| Crystal | Space group | Case | Theory | Remark | Result |
|---|---|---|---|---|---|
| film of Ir on GaN(101̄0) | - | - | ML-r²SCAN with HSE06 band edges | this method failed a lab check | electron barrier 1.48 eV |
| tetragonal La₅Ni₂Te | I4/mcm, no. 140 | (100) surface | ML-r2SCAN meta-GGA | - | work function 2.69 eV |
| a-Al₀.₅₂Si₀.₄₈O₁.₀₃₉N₀.₄₆₇ | - | - | ML-r²SCAN with HSE06's shift | a learned potential made the glass; this method failed a lab check | estimated Tauc gap 5.33 eV |
| monoclinic Ag₂NiPdF₆ | C2, no. 5 | - | ML-r²SCAN and HSE06 | - | electronic permittivity 2.99 |
| tetragonal SScP | P4/nmm, no. 129 | - | ML-r2SCAN meta-GGA | - | bulk modulus 100 GPa |
| amorphous 74.3SiO₂·20.9MgO·4.7Al₂O₃ | - | - | ML-r²SCAN+rVV10 | a learned potential made the glass | Young's modulus 77 GPa |
| CaGaIn2 | Cmcm | (010) surface | ML-DFT (PBEsol) | - | work function 3.49 eV |
| Zr3Ti on amorphous HfO2 | - | - | ML-r2SCAN meta-GGA | a learned potential made the glass | unrelaxed work of separation 3.86 J/m² |
| GaAs with a B₀.₇La₀.₃O₁.₅ overlayer | - | - | ML-r²SCAN with hybrid band edges | a learned potential made the glass; this method failed a lab check | electron barrier 3.17 eV |
| amorphous Si64Fe36 oxynitride with 19% N | - | - | ML-r²SCAN with HSE06's shift | a learned potential made the glass; this method failed a lab check | estimated Tauc gap 4.26 eV |
| tetragonal Nb₂₁S₈(110)/cubic ZnS(110), lattice match 3 | - | - | ML-r²SCAN+rVV10 with HSE06 band edges | this method failed a lab check | electron barrier 1.27 eV |
| HfFeC2 | R-3m | (13-41) surface | ML-r2SCAN meta-GGA | - | adsorption energy of H by r2SCAN -0.67 eV |
| amorphous 39B₂O₃·23.6Y₂O₃·37.4MgO | - | - | ML-r2SCAN meta-GGA | a learned potential made the glass | static dielectric constant 10.0 |
| HoYRu2B4 | Amm2 | - | ML-r2SCAN meta-GGA | - | plasma energy in r2SCAN 3.29 eV |
| junction between AlₓGa₁₋ₓSb (x = 0.5625) and ZnS₀.₀₆₂₅Se₀.₄₃₇₅Te₀.₅ on a (001) Zn₀.₈₇₅Cd₀.₁₂₅Se substrate | - | - | ML-HSE06 + SOC | this method failed a lab check | hole barrier from the first layer into the second 1.18 eV |
| tetragonal YMg₁₈Si₅Te₂₇As | I4̄, no. 82 | - | ML-r²SCAN+rVV10 | - | hole mass 3.7 m_e |
| trigonal BaAu₃Se₂ | P3̄m1, no. 164 | - | ML-HSE06 hybrid DFT | - | electronic permittivity 7.78 |
| orthorhombic Na₂TlCrF₈ | Cmmm, no. 65 | - | ML-HSE06 hybrid DFT | - | estimated band gap 3.63 eV |
| junction between GaAs₁₋ₓPₓ (x = 0.625) and AlAs on a (001) In₀.₂₅Ga₀.₇₅As substrate | - | - | ML-HSE06 + SOC | this method failed a lab check | hole barrier from the first layer into the second 0.46 eV |
| hexagonal Ga₂La₃Bi₃ | P6₃/mcm, no. 193 | - | ML-HSE06 hybrid DFT | - | estimated band gap 0.00 eV |
| hexagonal ZnS | P6₃mc, no. 186 | substitutional N on the S site | ML-r²SCAN with HSE06 band edges | further charges may be stable | transition level above valence band (0/-1) 0.42 eV |
| triclinic Al₁₇Dy₆InO₃₆ | P1, no. 1 | - | ML-GW (G₀W₀@HSE06) | 4f levels left out | estimated band gap 7.70 eV |
| film of LaPb₃ on Ge(110) | - | - | ML-r²SCAN with HSE06 band edges | this method failed a lab check | electron barrier 0.59 eV |
| amorphous 69.1SiO₂·21.2Al₂O₃·9.7MgO | - | - | ML-r²SCAN with HSE06's shift | a learned potential made the glass; this method failed a lab check | estimated Tauc gap 6.37 eV |